Approximate values: calculated results with some random noise added.

Result for P63/m Ca5P3O12F(10-11) on P4mm PbTiO3(100), approximate r2SCAN+rVV10 with HSE06 band edges level, Ec(film) - Ec(substrate): 3.50 eV.
The approximate dielectric-dependent hybrid + spin-orbit coupling result for the Ec(second layer) - Ec(first layer) of YSc0.5Al0.5O3/KSb0.5Nb0.5O3, strained to Ba0.5Pb0.5GeO3 (001) (remark: this method failed a lab check: barrier for electrons) is -1.9 eV.
Approximate hybrid DFT (HSE06) predicts the (0/−) thermodynamic transition level below the conduction band edge for the B-vacancy pair (BMg–VO) in MgO (remark: B_Mg–v_O can rearrange into a lower defect) to be 0.63 eV.
For He interstitial migration in AlAs (neutral charge state), the 3D migration barrier at the approximate DFT (r2SCAN) level of theory is about 0.8 eV.
Approximate r2SCAN+rVV10 with HSE06 band edges Ec(top layer) - Ec(bottom layer) for PtTeSe/MoSTe bilayer (remark: unreliable, as it has next to no gap): -1.0 eV.
